Calculated results with some random noise added

formula  space group  case  functional  remark  result
α-quartz SiO2  -  nearest-neighbour pair of an interstitial Na atom and C substituting for O  approximate HSE06  C_O–Na_i(+2) may not be converged; C_O–Na_i(+1) is lower with its parts further apart  ε(+2/+1) above the valence band maximum 1.48 eV
monoclinic HfO2  -  S on O's site next to S on O's site  approximate HSE06  a level of S_O–S_O may be missing  transition level above valence band (0/-1) 5.76 eV
orthorhombic Si2N2O  -  vacancy left by a missing Si atom and a vacant N site on neighbouring sites  approximate HSE06  v_N–v_Si can rearrange into a lower defect  transition level above valence band (+2/+1) 0.09 eV
wurtzite ZnO  P63mc  Ag_Zn substitution next to substitutional Li on the Zn sublattice  approximate HSE06  -  thermodynamic 0/-1 level above the valence band 0.55 eV
HfZrO4  Pc  W on the Hf site next to an O interstitial, an ordered alloy  approximate HSE06  -  E(+2/0) − E_VBM 2.02 eV
α-Al2O3  -  copper interstitial beside carbon on the oxygen site  approximate HSE06  C_O–Cu_i(+8) may not be converged; C_O–Cu_i(+7) may not be converged; the host may rearrange around C_O–Cu_i(+7); a level of C_O–Cu_i may be missing  ε(+8/+7) referenced to the valence band edge 0.21 eV
diamond  -  B_C substitution next to an O atom occupying a C site  approximate HSE06  -  transition level above valence band (0/-1) 3.41 eV
wurtzite AlN  -  vacant N site beside substitutional Y on the Al sublattice  approximate HSE06  -  transition level above valence band (+1/0) 3.5 eV
β-Ga2O3  -  C_O substitutional defect as a nearest neighbour of a vacancy on the O sublattice  approximate HSE06  C_O–v_O(+6) may not be converged; the host may rearrange around C_O–v_O(+4); the host may rearrange around C_O–v_O(+6)  location of ε(+6/+4) above the valence band edge 1.51 eV
hafnon, HfSiO4  -  titanium replacing a hafnium atom paired with a hydrogen atom at an interstitial site  approximate HSE06  -  ε(0/-2) above the valence band maximum 4.97 eV
alpha-quartz GeO2  P3121  complex of the P-on-Ge substitution and the P-on-Ge substitution at nearest-neighbour separation  approximate HSE06  the host may rearrange around P_Ge–P_Ge(0)  thermodynamic +2/0 level above the valence band 4.59 eV
wurtzite GaN  -  C_N-P_N complex  approximate HSE06  -  thermodynamic +3/+1 level above the valence band 0.35 eV